Predictions of a model fitted to DFT for known or invented materials (not calculations):

Calculations on a-Cr–Si–N–H (11 at.% Cr, 38 at.% Si, 31 at.% N and 20 at.% H, 2.725 g/cc) with ML-r²SCAN+rVV10 (remark: a learned potential made the glass) yield a Young's modulus of 184 GPa.

Calculations on the Cr (110)/Al₂SiO₅ (101) interface with ML-r²SCAN+rVV10 with HSE06 band edges yield an n-SBH of 2.60 eV.

With ML-DFT (r2SCAN), we obtain for Nb₂HgBa₃O₉ (P3̄m1) a high-frequency dielectric constant ε∞ of 5.02.

Calculations on sodium bismuthate(V) (Pnna) with ML-r²SCAN+rVV10 yield an estimated Eg of 1.11 eV.

Calculations on thallous iodate (R3m) with ML-G0W0 with spin-orbit coupling yield an estimated Eg of 4.20 eV.

Calculations on chlorine(V) fluoride (Cmc2₁) with ML-DFT (r2SCAN) yield a high-frequency dielectric constant ε∞ of 2.35.

Calculations on MgB (R3̄m) with ML-DFT (r2SCAN) yield a bulk resistivity at room temperature of 6.0 μΩ cm.

With ML-r²SCAN+rVV10, quasi-harmonic to first order, we obtain for ordered Ba₂.₅Sr₀.₅As₂ (Immm) a direction-averaged linear expansion coefficient αL(300 K) computed with the r2SCAN functional of 13.6 10⁻⁶/K.